| Crystal | Method | Valence band offset of the film with respect to the substrate [eV] |
|---|---|---|
| cubic barium stannate (110)/rhombohedral barium hexafluorosilicate (10-10) interface | ML-r2SCAN+rVV10 with HSE06 band edges | 3.17 |
| trigonal CaCd2P2(0001)/orthorhombic ruthenium diarsenide (010) interface, fit 2 | ML-r2SCAN+rVV10 with HSE06 band edges | 0.44 |
| trigonal CaCd2Sb2(01-11)/cubic beryllium selenide (110) interface | ML-r2SCAN+rVV10 with HSE06 band edges | 2.16 |
| Cmcm MgTi2O5(110) on Pbca PdS2(001) | ML-r2SCAN+rVV10 with HSE06 band edges | -2.36 |
| tetragonal zinc phosphide (001)/orthorhombic SrN6(001) interface | ML-r2SCAN+rVV10 with HSE06 band edges | 3.45 |
| tetragonal barium titanate (110)/tetragonal zinc germanium arsenide (110) interface | ML-r2SCAN+rVV10 with HSE06 band edges | -3.49 |
| 4H SiC(0001)B on C2/c BiVO4(010), fit 3 | ML-r2SCAN+rVV10 with HSE06 band edges | 1.08 |
| trigonal lanthanum oxysulfide (0001)/cubic magnesium aluminate (100) interface | ML-r2SCAN+rVV10 with HSE06 band edges | 1.77 |
| monoclinic arsenic triselenide (010)/pyroxene-type BiGaO3(001) interface | ML-r2SCAN+rVV10 with HSE06 band edges | 1.35 |
| cubic cadmium sulfide (110)/hexagonal CaTa4O11(10-12) interface | ML-r2SCAN+rVV10 with HSE06 band edges | 1.44 |
| rhombohedral gallium oxide (01-12)/monoclinic ScAl3N4(010) [wurtzite (11-20)] interface | ML-r2SCAN+rVV10 with HSE06 band edges | -1.06 |
| rhombohedral La4Ti3O12(10-14)/brownmillerite dicalcium aluminate (010) interface | ML-r2SCAN+rVV10 with HSE06 band edges | -0.25 |
| P63mc InN(10-10) on P-1 In4Sn3O12(01-1) | ML-r2SCAN+rVV10 with HSE06 band edges | 1.77 |
| P-62m CaP(10-10) on I4/mmm K2MgH4(001) | ML-r2SCAN+rVV10 with HSE06 band edges | 2.65 |
| o-Zr3N4(101)/orthorhombic silver thiophosphate (110) interface | ML-r2SCAN+rVV10 with HSE06 band edges | 0.02 |
| R-3m RbLaSe2(10-11) on Fm-3m Ar(100) | ML-r2SCAN+rVV10 with HSE06 band edges | 5.91 |
| P3221 SiO2(10-10) on Fm-3m BaTe(100) | ML-r2SCAN+rVV10 with HSE06 band edges | -3.56 |
| trigonal CaMg2As2(0001)/hexagonal zinc oxide (10-10) interface | ML-r2SCAN+rVV10 with HSE06 band edges | 2.16 |
| R-3m NaInS2(10-14) on Im-3 CoSb3(110) | ML-r2SCAN+rVV10 with HSE06 band edges | -2.15 |
| cubic sodium fluoride (100)/rhombohedral barium titanate (11-20) interface | ML-r2SCAN+rVV10 with HSE06 band edges | -2.56 |
| orthorhombic Ca2Ga2O5(010)/chalcopyrite-type zinc tin antimonide (100) interface | ML-r2SCAN+rVV10 with HSE06 band edges | -2.99 |
| F-43m InSb(100) on Pnma Ca2Si(100) | ML-r2SCAN+rVV10 with HSE06 band edges | 0.03 |
| orthorhombic lanthanum rhodate (100)/hexagonal Al5C3N(0001) interface | ML-r2SCAN+rVV10 with HSE06 band edges | -0.60 |
| R-3m AgInO2(01-12) on Pm-3m LaAlO3(110) | ML-r2SCAN+rVV10 with HSE06 band edges | 0.97 |
| Fm-3m CeO2(110) on Fm-3m LaN(100) | ML-r2SCAN+rVV10 with HSE06 band edges | -2.26 |
| orthorhombic silicon disulfide (010)/orthorhombic calcium stannate (010) interface | ML-r2SCAN+rVV10 with HSE06 band edges | -0.38 |
| cubic strontium fluoride (111)/cubic silver molybdate (110) interface | ML-r2SCAN+rVV10 with HSE06 band edges | -3.07 |
| monoclinic ScAl3N4(010) [wurtzite (11-20)]/cubic cadmium selenide (110) interface, fit 2 | ML-r2SCAN+rVV10 with HSE06 band edges | -0.82 |
| orthorhombic strontium zirconate (010)/monoclinic InGa3N4(010) [wurtzite (11-20)] interface | ML-r2SCAN+rVV10 with HSE06 band edges | -1.68 |
| cubic rubidium chloride (100)/rhombohedral La4Ti3O12(10-14) interface | ML-r2SCAN+rVV10 with HSE06 band edges | -1.36 |
| rhombohedral potassium lutetium sulfide (10-14)/cubic silicon(110) interface | ML-r2SCAN+rVV10 with HSE06 band edges | -1.74 |
| grossite calcium dialuminate (110)/trigonal CaO2H2(0001) interface | ML-r2SCAN+rVV10 with HSE06 band edges | 1.02 |